compound; space group; theory; E_f [eV per atom]
Tm10Sn20IrRh7; R3m, no. 160; ML-r2SCAN meta-GGA; -0.71